ML-r2SCAN+rVV10 with HSE06 band edges predicts that a Re(0001)/TiO2-terminated BaTiO3(001) stack has an Ec − EF at the interface of 0.1 eV.
ML-HSE06 + spin-orbit coupling gives the InxGa1−xP (x = 0.75)/AlAs1−xSbx (x = 0.8125) heterojunction, strained to GaSb (110) (remark: this method failed a lab check) a valence band offset (In0.75Ga0.25P relative to AlAs0.1875Sb0.8125) of -0.3 eV.
ML-r2SCAN with HSE06 band edges predicts that W on the Nb site in stibiocolumbite (NbO4Sb) (growth conditions giving the lowest defect formation energy) (remark: further charges may be stable) has a defect formation energy at mid-gap of -0.8 eV.
ML-r²SCAN predicts that a LaN6NdW2(111) slab (No. 11) has an E_surf of 1.0 J/m^2.
ML-r²SCAN predicts that Al12BaH12 (No. 159) has an estimated E_gap of 1.2 eV.
ML-r²SCAN gives paired Sc-on-La and La-on-Sc antisites in LaO9ScTi3 (No. 186) (charge: 0) an E_f (close antisite pair) of 2.0 eV.
ML-r²SCAN predicts that Br2O3Sb2Zn (No. 2) has a me* of 0.8 m_e.
ML-r²SCAN gives CdIrO6Sr3 (No. 167) an electronic part of the relative permittivity at the r²SCAN level of 5.4.
ML-r2SCAN+rVV10 with HSE06 band edges predicts that an As(0001) contact to GeSe monolayer (remark: this method failed a lab check) has an Ec − EF at the interface of 1.2 eV.
ML-r²SCAN predicts that amorphous Si66Al20Fe14 oxynitride with 18% N (remark: a learned potential made the glass) has an εs of 6.2.
ML-r²SCAN predicts that a TaTe6Zr2(20-1) slab (No. 12) has an E_surf of 0.1 J/m^2.
ML-r2SCAN+rVV10 with HSE06 band edges predicts that Zr(0001) on Ta2O5(100) (B-type pentoxide structure) has an Ec − EF at the interface of 0.7 eV.